Machine-learning estimates, not calculations

h-BN (P63/mmc), Si on N's site next to interstitial Na | ML-HSE | association energy (Si_N^{×} + Na_i^{•} ⇌ (Si_N–Na_i)^{•}, energy cost of separating the pair): 0.82 eV
monoclinic ZrO2, defect pair of interstitial N and a Mn atom occupying a Zr lattice site (N_i–Mn_Zr) | surrogate HSE (remark: shallow levels aren't counted) | triple acceptor level (2-/3-) above Ev: 3.45 eV
monoclinic Ga1 In1 O4 Zn1 (#10), defect pair of interstitial Be and a Mg atom occupying a Ga lattice site (Be_i–Mg_Ga), long-range-ordered alloy | estimated HSE | association energy (neutral pair from neutral constituents, energy cost of separating the pair): 3.65 eV
diamond cubic Si, defect pair of a native Si interstitial and interstitial N (Si_i–N_i) | surrogate HSE | association energy (neutral pair from neutral constituents, energy cost of separating the pair): 3.02 eV
tetragonal Hf1 O4 Si1 (#141), defect pair of a native Si interstitial and a Ba atom occupying a Si lattice site (Si_i–Ba_Si) | ML-HSE | association energy (Ba_Si′′ + Si_i^{×} ⇌ (Ba_Si–Si_i)′′, energy cost of separating the pair): 1.16 eV
sapphire (Al2O3), defect pair of a Sn atom occupying an Al lattice site and a C atom occupying an O lattice site (Sn_Al–C_O) | surrogate HSE | association energy (C_O^{••••••} + Sn_Al^{•} ⇌ (C_O–Sn_Al)^{•••••••}, energy cost of separating the pair): -3.04 eV
zinc-blende InP (#216), diffusion of P-site C via P vacancies, q=0 | ML-HSE | migration barrier: 2.37 eV
bixbyite In2O3 (#206), defect pair of interstitial Fe and a Be atom occupying an In lattice site (Fe_i–Be_In) | ML-predicted HSE | association energy (Be_In′ + Fe_i^{•} ⇌ (Be_In–Fe_i)^{×}, energy cost of separating the pair): 1.3 eV
alpha-GaN, defect pair of interstitial Li and interstitial H (Li_i–H_i) | ML-estimated HSE | association energy (neutral pair from neutral constituents, energy cost of separating the pair): 1.75 eV
wurtzite AlN (#186), defect pair of a Hf atom occupying an Al lattice site and a Fe atom occupying an Al lattice site (Hf_Al–Fe_Al) | surrogate HSE (remark: shallow levels aren't counted) | acceptor level (0/-) above Ev: 5.11 eV
molybdenite (MoS2) (#194), defect pair of a Zn atom occupying a Mo lattice site and a Se atom occupying a S lattice site (Zn_Mo–Se_S) | ML-estimated HSE (remark: shallow levels aren't counted) | triple acceptor level (2-/3-) above Ev: 1.15 eV
3C-SiC (#216), diffusion of Si-site Sr via Si vacancies, q=-2 | ML-estimated r²SCAN | migration barrier: 4.18 eV